Neural-network predictions for materials that may not exist (not simulated directly)

compound  symmetry  functional  rms Fermi velocity [×10⁵ m/s]
Ge5Pt2Mg4  C2/m  ML-r2SCAN meta-GGA  6.97
Zr3Sc3Al3Ru2W  Cmmm  ML-r2SCAN meta-GGA  2.68